BaAlSiO4F in P2_1/c, No. 14 by ML-hybrid DFT (HSE06) -> electronic contribution to the dielectric constant 2.54
FeV3O8 in C2, No. 5 by ML-r²SCAN+U and HSE06 -> electronic contribution to the dielectric constant 4.29
Ag2MgSnS4 in I-42m, No. 121 by ML-hybrid DFT (HSE06) -> electronic contribution to the dielectric constant 5.38
Mg2InSbO6 in R3, No. 146 by ML-hybrid DFT (HSE06) -> electronic contribution to the dielectric constant 3.58